ML estimates for real and hypothetical materials (not calculations)

InCd2AlSe2As2 in P-1, triclinic, temp. 300 K by ML-r2SCAN+rVV10 => ω at 50% κ_ph accumulation 27 1/cm
YCuZn2Al4 in R-3m, rhombohedral by ML-r2SCAN => resistivity–mean free path product along the worst axis 35 ×10⁻¹⁶ Ω m²
Zn5Co5Ir2Rh3 in Cmcm by ML-r2SCAN+rVV10 => magnitude of the spin polarisation of the Fermi-level density of states 28 %
Zr9SeS2N3 in Cmcm, orthorhombic by ML-r2SCAN => A_U 0.3
C24H26F2CoGa4O16 in P-1 by ML-r2SCAN+rVV10 => C13 17 GPa
Ca5Ti4V6Ge5C5 in R3, rhombohedral by ML-r2SCAN => imaginary part of the interband dielectric function at 0.75 eV 28
Zn3TeSe2 in Cc, monoclinic by ML-HSE06+D3 => total magnetic moment per atom 0.00 Bohr magnetons per atom
CaYb2Ag3 in Pmma, orthorhombic by ML-r2SCAN (remark: probably metallic, and in good metals electrons carry most of the heat) => minimum phonon thermal conductivity 0.40 W/mK
ZnGaAl2SnN5 in P21 by ML-HSE06 => total magnetic moment per atom 0.00 Bohr magnetons per atom
K2AlPuO6 in Fm-3m, cubic by ML-r2SCAN shifted to the HSE06 gap => n(589 nm) 2.5
FrCs3Rb2Na6Cl12 in Pc, monoclinic by ML-HSE06 => predicted minimum direct band gap 6.0 eV
CuInGeSe4 in I-4, tetragonal, Au on the In site by ML-HSE06 (remark: further charges may be stable) => (0/1-) defect level below the bottom of the conduction band 1.2 eV
V4SiGe3B4Mo4 in P1, triclinic by ML-r2SCAN => resistivity–mean free path product along the worst axis 27 ×10⁻¹⁶ Ω m²
La2MgCoBi in P4/mmm, tetragonal by ML-r2SCAN+rVV10 => rms Fermi velocity ⟨v_F²⟩^(1/2) 5.6 ×10⁵ m/s
Nd3BeCrS7 in P6_3, hexagonal by ML-r2SCAN shifted to the HSE06 gap + spin-orbit coupling => zero-frequency electronic refractive index 2.6
CaZrAlFe3S in Cmc21 by ML-r2SCAN => C33 161 GPa